ML estimates for real and hypothetical materials (not first-principles results)

Formula, Symmetry, System, Method, Remark, Result
interface between CaAl2 and 4H-SiC(0001), -, -, ML-r2SCAN with HSE06 band edges, this method failed a lab check, electron barrier 1.2 eV
Ti3V3FeSb2As2, "P-4m2, #115", -, ML-r²SCAN, -, predicted band gap 0.0 eV
Bi2NiCrO6, "P2_1/c, #14", "Bi_Cr–Cr_Bi double antisite, charge: 0", ML-r²SCAN, -, energy to exchange two nearby atoms 1.8 eV
cubic C(110) on a CuSe2(010) substrate, -, -, ML-r2SCAN+rVV10, this method failed a lab check, work of separation 1.7 J/m²
In0.25Ga0.75As0.8125Sb0.1875/InSb heterostructure on In0.625Ga0.375Sb(001), -, -, ML-HSE06+SOC, this method failed a lab check, electron barrier from the first layer into the second 0.7 eV
Cd2BN2Cl, "C2/c, #15", (1 1 0) slab, ML-r²SCAN, -, surface energy 0.5 J/m²
Ag(001) in contact with rock salt-type NaCl(110), -, -, ML-r2SCAN+rVV10, this method failed a lab check, work of separation 0.5 J/m²
tin dioxide, "Pbcn, #60", "O diffusion via vacancies, path: the easiest", ML-r2SCAN on a learned potential's paths, -, migration barrier 1.2 eV